Estimated by a model fitted to DFT

[ML-predicted r2SCAN+rVV10] Nb3S4(11-20) deposited on SrPd5(10-10): interface separation energy = 1.88 J m⁻²